Estimates, from a fitted model

Columns: ML-estimated incompressibility [gigapascals]; ML-estimated volume per atom [Å³]; ML-estimated formation enthalpy [eV/at.]; ML-estimated Debye temperature Θ_D [K]
CeB₂Pd₂, 139 14.4 -0.60 286
Ho2Pt, 85 24 -0.99 186
intermetallic BaGa₂Ni₂ (Cmcm), 57 21 -0.42 229
intermetallic Nb₀.₁₇Mo₀.₈₃, 244 15.9 -0.07 429
SmH3 (R-3c), 76 10.3 -0.60 393
silver selenide AgSe, 40.8 23 -0.10 152
chromium nitride Cr₄N, 224 10.8 -0.22 560
Sb₀.₄As₁.₆ (R3m), 45.9 23 -0.05 244